Surrogate-model predictions

ML-predicted r2SCAN run on La2O3 (P-3m1), migration of interstitial S, hexagonal, charge 0 finished: diffusion barrier = 0.9 eV
estimated HSE06 run on litharge-type SnO, As on Sn's site next to a vacancy of Sn finished: pair binding energy (As_Sn(+1) + v_Sn(-2) → As_Sn–v_Sn(-1)) = 0.68 eV
ML-r2SCAN run on zinc-blende GaP, Hf_int, q = +1 finished: long-range migration barrier = 1.74 eV
estimated HSE06 run on monoclinic ZrO2, Cl-on-O substitution and Sn substituting for Zr side by side finished: binding energy associated with Cl_O(+3) + Sn_Zr(+1) → Cl_O–Sn_Zr(+4) = -0.03 eV